Learned estimates of DFT results for known or invented materials:

crystal	space group	functional	formation energy per atom including spin-orbit coupling [eV per atom]
Ir3Sn	I4/mcm	ML-DFT-r2SCAN	0.0